{"compound": "Cu(111) on In2O3(110) (bixbyite structure)", "method": "ML-r2SCAN+rVV10", "remark": "this method failed a lab check", "interfacial work of separation [J m⁻²]": 1.58}
{"compound": "Rh(001) in contact with C40-structured VSi2(11−21)", "method": "ML-r2SCAN+rVV10", "remark": "this method failed a lab check", "interfacial work of separation [J m⁻²]": 5.18}